These calculated values have been blurred a little, so none is exact

When a nearest-neighbor pair of a vacancy on the O site and Sr at a Hf site in HfZrO4 (Pc) (an ordered alloy) is calculated with approximate HSE06, the binding energy associated with Sr_Hf(-2) + v_O(-2) → Sr_Hf–v_O(-4) is 0.25 eV.

We ran approximate HSE06 on the V_O defect directly beside Ca on the Hf sublattice in baddeleyite-type HfO2 and found that its fixed-charge binding energy for Ca_Hf(-2) + v_O(0) → Ca_Hf–v_O(-2) is 0.32 eV.

When the Li_Ga-Li_i complex in hexagonal GaN is calculated with approximate HSE06, the binding energy (positive if they attract) (between neutral defects) is 3.53 eV.